Estimates from a network trained on simulations for possibly hypothetical materials

monoclinic La3NiPt [C2/m, monoclinic]
functional: ML-r2SCAN
reflectance at a wavelength of 550 nm: 56 %

Sc8TiNb8Ge8Mo7 [R3m]
functional: ML-r2SCAN
reflectance at a wavelength of 550 nm: 54 %